# Predictions of a model fitted to DFT

Zr3Ni4Bi4 (space group I-42m, No. 121), Al(Zr), in the growth that favours it most by ML-r²SCAN with HSE06 band edges (remark: further charges may be stable) → formation energy with Fermi level in mid gap 1.26 eV
Bi3ScO6 (space group R-3, No. 148), Sn(Bi) by an ML model of the study of a defect (r²SCAN, against HSE06's band edges) (remark: further charges may be stable) → defect's formation energy in mid-gap, under the growth that favours it 0.96 eV
GaAl2As3 (space group Cc, No. 9), Mn(Al), in the growth that favours it most by ML-r²SCAN with HSE06 band edges (remark: further charges may be stable) → formation energy with Fermi level in mid gap 0.50 eV
Ga2V4S7 (space group C2/m, No. 12), Ga(S), in the growth that favours it most by ML-r²SCAN+rVV10 with HSE06 band edges (remark: further charges may be stable) → formation energy with Fermi level in mid gap 2.28 eV
MgGa4Si2HgAs8 (space group I-42m), P on Si's site, in the growth that favours it most by ML-r²SCAN with HSE06 band edges (remark: further charges may be stable) → formation energy with Fermi level in mid gap 0.99 eV
platinum(II) sulfide (PtS) (space group P4_2/mmc, No. 131), vanadium-for-platinum substitution, in the growth that favours it most by ML-r²SCAN with HSE06 band edges (remark: further charges may be stable) → formation energy with Fermi level in mid gap 1.17 eV
HfSnO3 (space group Pnma, No. 62), Hf(i), in the growth that favours it most by ML-r²SCAN+rVV10 with HSE06 band edges (remark: further charges may be stable) → formation energy with Fermi level in mid gap 5.86 eV
Ba3Y2O6 (space group I4/mmm, No. 139), C(O), in the growth that favours it most by ML-r²SCAN with HSE06 band edges (remark: further charges may be stable) → formation energy with Fermi level in mid gap 2.62 eV
Mg3BN3 (space group P4/mmm), P on N's site by an ML model of the study of a defect (r²SCAN, against HSE06's band edges) (remark: further charges may be stable) → defect's formation energy in mid-gap, under the growth that favours it 2.39 eV
Cu2ZnSiTe3S (space group Cm, No. 8), P(Si) by an ML model of the study of a defect (r²SCAN, against HSE06's band edges) (remark: further charges may be stable) → defect's formation energy in mid-gap, under the growth that favours it 1.90 eV
Cd3BeTe4 (space group I-42m), I on Te's site, in the growth that favours it most by ML-r²SCAN+rVV10 with HSE06 band edges (remark: further charges may be stable) → formation energy with Fermi level in mid gap 0.54 eV
W3Te2Se4 (space group P-6m2), As on Se's site, in the growth that favours it most by ML-r²SCAN+rVV10 with HSE06 band edges (remark: further charges may be stable) → formation energy with Fermi level in mid gap 0.40 eV
barium carbonate (BaCO3) (space group Pnma, No. 62), Na(i) by an ML model of the study of a defect (r²SCAN, against HSE06's band edges) (remark: further charges may be stable) → defect's formation energy in mid-gap, under the growth that favours it 0.71 eV
WMoO6 (space group Amm2, No. 38), Nb(W) by an ML model of the study of a defect (r²SCAN, against HSE06's band edges) (remark: further charges may be stable) → defect's formation energy in mid-gap, under the growth that favours it 1.46 eV
BaBeO2 (space group Cmce, No. 64), H(i) by an ML model of the study of a defect (r²SCAN, against HSE06's band edges) (remark: further charges may be stable) → defect's formation energy in mid-gap, under the growth that favours it 1.31 eV
ZnIn2SnAs4 (space group I-42m, No. 121), H(i) by an ML model of the study of a defect (r²SCAN+rVV10, against HSE06's band edges) (remark: further charges may be stable) → defect's formation energy in mid-gap, under the growth that favours it 1.38 eV
Pb2BiNbO6 (space group C2/m, No. 12), Pb(Bi), in the growth that favours it most by ML-r²SCAN with HSE06 band edges (remark: further charges may be stable) → formation energy with Fermi level in mid gap -0.22 eV
1:2 ordered perovskite barium magnesium tantalate, F(O), in the growth that favours it most by ML-r²SCAN with HSE06 band edges (remark: further charges may be stable) → formation energy with Fermi level in mid gap -1.03 eV
Ca2TeSe (space group Cm), As on Se's site, in the growth that favours it most by ML-r²SCAN+rVV10 with HSE06 band edges (remark: further charges may be stable) → formation energy with Fermi level in mid gap 0.38 eV
BaSi6ON8 (space group Imm2, No. 44), Al(Si), in the growth that favours it most by ML-r²SCAN with HSE06 band edges (remark: further charges may be stable) → formation energy with Fermi level in mid gap 0.22 eV
magnesium orthosilicate (Mg2SiO4) (space group Fddd, No. 70), H(i) by an ML model of the study of a defect (r²SCAN, against HSE06's band edges) (remark: further charges may be stable) → defect's formation energy in mid-gap, under the growth that favours it 1.36 eV
NaAsTe2 (space group I4_1md, No. 109), Fe(Na), in the growth that favours it most by ML-r²SCAN+rVV10 with HSE06 band edges (remark: further charges may be stable) → formation energy with Fermi level in mid gap 0.86 eV
PbSnTe2 (space group R3m, No. 160), Mn(Pb), in the growth that favours it most by ML-r²SCAN+rVV10 with HSE06 band edges (remark: further charges may be stable) → formation energy with Fermi level in mid gap 0.15 eV
Zn4Se3S (space group P-43m, No. 215), vanadium-for-zinc substitution, in the growth that favours it most by ML-r²SCAN with HSE06 band edges (remark: further charges may be stable) → formation energy with Fermi level in mid gap 1.13 eV